- AuNb<sub>2</sub>Zr<sub>6</sub>C<sub>6</sub>N [P-6m2]: ML-r2SCAN Drude plasma energy ħΩ_p 2.88 eV